Formula  Space group  Case  Method  Remark  Result
NaLi7O4  R-3m  -  ML-HSE06  -  high-frequency dielectric constant ε_∞ 2.66
amorphous Hf0.8B0.2O1.38N0.35 on monolayer MoS2  -  -  ML-r2SCAN with hybrid band edges  a learned potential made the glass; this method failed a lab check  conduction band offset (barrier for electrons) 2.08 eV
VIn4Au  Pmmm, #47  -  ML-r2SCAN  -  G 29.4 GPa
V4B5W6(10-17)  R-3, #148  -  ML-r2SCAN+rVV10  -  E_surf 3.75 J/m2
Cs2GeO3 (cesium metagermanate)  P3112, #151  -  ML-G0W0 with spin-orbit coupling  -  estimated energy band gap 6.07 eV
Ca5Ge3(100)  Pca21, #29  -  ML-RPBE  -  RPBE adsorption energy of H -0.51 eV
Fm-3m ScSb(100) on F-43m CdSe(100)  -  -  ML-r2SCAN+rVV10 with HSE06 band edges  this method failed a lab check  Schottky barrier Φ_n 0.22 eV
InNiRhS4  I41md  -  ML-r2SCAN+U  -  G 39.4 GPa
Sb (antimony)  R-3m, #166  dilute Fe dopant  ML-r2SCAN+rVV10  -  solution enthalpy referenced to the pure solute element 1.74 eV
junction between germanium and AlAs1−xSbx (x = 0.6875), strained to GaAs0.0625Sb0.9375 (001)  -  -  ML-HSE06 + SOC  this method failed a lab check  conduction band discontinuity ΔE_c (positive if higher in AlAs0.3125Sb0.6875) 0.93 eV
corundum-structured indium oxide (01−12) covered by tin(100)  -  -  ML-r2SCAN+rVV10 with HSE06 band edges  -  Schottky barrier Φ_n -0.35 eV
As2Se2S  C2/m, #12  F_Se center, at the defect's most favorable μ limit  ML-r2SCAN+rVV10 with HSE06 band edges  further charges may be stable  formation energy ΔE_f with the Fermi level at the center of the bandgap 0.65 eV
Co3RhAs4  Pm  (011) surface  ML-RPBE  -  RPBE adsorption energy of S -0.38 eV
Y3BiO3(100)  C2/m, #12  -  ML-r2SCAN  -  ionisation energy 2.67 eV
TaNi3/zinc sulfide (001) stack  -  -  ML-r2SCAN with HSE06 band edges  this method failed a lab check  Schottky barrier Φ_n 1.23 eV
YAl(BO3)2  R-3, #148  300 K  ML-r2SCAN+U  -  isotopically pure lattice thermal conductivity 11.8 W/(m·K)